Learned estimates of DFT results for known or invented materials (not simulated directly)

Pt₃Sn(111) on top of polar orthorhombic hafnia-structured HfO₂(100)
functional: ML-r2SCAN+rVV10 with HSE06 band edges
electron barrier: 2.35 eV

bilayer LuBr3
functional: ML-r2SCAN+rVV10
remark: this method failed a lab check
work of separation: 0.180 J/m²

Ag₂Cr₃Cu₇NbPd₂ (C2/m)
functional: ML-r²SCAN
formation energy: 0.03 eV per atom

Sc₄Se₃Te₃ (Cm)
functional: ML-r2SCAN and r2SCAN+rVV10
static dielectric constant: 24.1

crystalline HfTiN₂/a-ZrO₂ interface
functional: ML-r²SCAN
remark: a learned potential made the glass; this method failed a lab check
effective work function: 3.54 eV

CGa₁₁O₁₅ (P1)
functional: ML-r²SCAN
remark: without LO-TO splitting
highest zone-center phonon frequency: 1058 cm⁻¹

CaCo₃F₁₆V₄ (Imm2), (100) slab
functional: ML-r2SCAN+U
surface energy: 0.69 J/m²

Zr₂Ag on O-terminated diamond(111)
functional: ML-r2SCAN with HSE06 band edges
remark: this method failed a lab check
electron barrier: 3.78 eV

magnesium molybdate (P2/c), v_O migration, ion charge: -2, path: the easiest
functional: ML-r2SCAN+U on a learned potential's paths
migration barrier: 1.03 eV

Ag₂CCdS₄ (I-42m), (001) slab
functional: an ML model of the study of adsorption in HSE06+D4 (starting from r2SCAN's structures)
adsorption energy of H by HSE06+D4: 1.19 eV

In₂Na₂O₆Pd (C2/m), Hᵢ center, at the allowed chemical potentials that minimize its formation energy
functional: ML-r2SCAN with HSE06 band edges
remark: further charges may be stable
formation energy with Fermi level in mid gap: 0.69 eV

O₇Ti₂Zn₃ (Cmc2₁)
functional: ML-HSE
estimated band gap: 4.12 eV

Mg3AlFe3IrO14 (P1)
functional: ML-r2SCAN+U
shear modulus: 72 GPa

CoCu₃Sn₄ (P4/mmm), (104) slab
functional: ML-RPBE
adsorption energy of N by RPBE: 0.87 eV

C₄H₃N₃O₄Zn (Pca2₁)
functional: ML-r2SCAN+rVV10
estimated band gap: 3.37 eV

Tl2Be7Te10 (C2)
functional: ML-r2SCAN+rVV10
formation energy: -0.35 eV per atom

P in Co at 800 K
functional: ML-r²SCAN
free energy of segregation to grain boundaries: -0.84 eV

Al₂N₄SiZn (Cmc2₁)
functional: ML-r²SCAN
mean lattice thermal conductivity with one isotope of each element at 300 K by the Boltzmann equation in r2SCAN: 79 W/(m K)

I₃NaRb₂ (P-3m1)
functional: ML-r2SCAN+rVV10
mean electron effective mass: 0.33 electron masses

Ag5In (C2/m)
functional: ML-r²SCAN
plasma frequency: 8.17 eV

amorphous Se₅₃S₂₅Ga₂₂
functional: ML-r²SCAN
remark: a learned potential made the glass
static dielectric constant: 10.2

F₅GaMn (C2/c)
functional: ML-r2SCAN+U
mean electron effective mass: 0.54 electron masses

NaNi2IO6 (R-3), I migration by the vacancy mechanism, charge: 1, path: the easiest
functional: ML-HSE06 on a learned potential's paths
migration barrier: 2.25 eV

Cr₃LaO₆ (Pnma), for T = 300 K
functional: ML-r2SCAN+U
isotopically pure lattice thermal conductivity: 12.2 W/(m K)